In place of calculations or measurements, all entries below give a machine-learned model's estimate of what the named method would yield. Some random noise has been added.

Going by surrogate r2SCAN+rVV10, the relaxed work of separation (impurity left on the energetically preferred surface) for the Ba(110)/MgSiN2(100) interface with Al at 4.2 atoms per nm² (remark: this method failed its lab check) should be 1.41 J m-2.
Surrogate DFT-r2SCAN puts the segregation energy per atom (most stable interface position minus a position inside the semiconductor) for substitutional S on the Si site at the SiGe(001) face beneath a layer of Cr3Si (remark: an idealized interface) at about -2.10 eV.
The table lists the surrogate DFT-HSE06 association energy (neutral pair from neutral constituents, positive means attraction) for the Sn_{Mg}–C_{O} complex in MgO (Fm-3m) as 6.9 eV.
With exchange and correlation described by surrogate DFT-HSE06, the interstitial trapping energy (energy before capture minus energy after, neutral charge states throughout) for the defect in diamond cubic silicon made by adding vanadium at an interstitial site to a vacancy with three B on neighbouring lattice sites is 3.86 eV.
Surrogate r2SCAN+rVV10 work of separation (relaxed separated slabs minus the joined interface, per unit area, with the impurity on its preferred side) for Rh(001)/MgGa2O4(001) with 7.2 atoms/nm² of S between film and substrate (remark: this method failed a lab check: a work of adhesion's change between two substrates): 0.4 J m-2.
At the surrogate DFT-HSE06 level, the binding energy Eb (> 0 is attractive) for neutral defects for the Cr_i–Mn_Ge pair in zinc-blende Si0.5Ge0.5 (F-43m, no. 216, ordered alloy) is 2.4 eV.
In the case of the Al3Sc(111)/YOF(0001) interface after the addition of an amount of Ti equivalent to 1/4 ML (remark: this method failed a lab check: a work of adhesion's change between two substrates), the relaxed work of adhesion from surrogate r2SCAN+rVV10 is about 1.0 J m-2.
The value we adopt for the surrogate DFT-HSE06 binding energy (positive if they attract) (between neutral defects) of the (Sn_Ge–Li_Si) defect complex in zinc-blende SiGe (an ordered alloy) is about 0.74 eV.
Property: dopant segregation energy (best interface site relative to the semiconductor interior, negative if the interface is preferred); system: an interstitial Li atom at the Ge(111) face beneath a layer of Pd2Ge (Fe2P type) (remark: an idealized interface); surrogate DFT-r2SCAN value: -1.32 eV.
For reference, the surrogate DFT-r2SCAN relaxed work of separation (impurity left on the energetically preferred surface) for an interface holding 3.5 S atoms per square nanometre between Pt(111) and YOF(0001) (remark: not checked against measurements) is 0.0 J m-2.
